# Values estimated by a neural network for materials that may not exist

When Cu(SbF6)2 in P1, triclinic is calculated with ML-r2SCAN+rVV10 and HSE06, the ε_∞ is 2.16. When Gd3In5O12 in Ia-3d, cubic is calculated with ML-r²SCAN, the ε_∞ is 4.28. We ran ML-r²SCAN on Pu2H4Se in R-3m, rhombohedral and found that its optical dielectric constant calculated with r2SCAN is 8.4. We ran ML-r²SCAN on Li4Al2Ge5Nb4O25 in P1, triclinic and found that its ε_∞ is 3.85.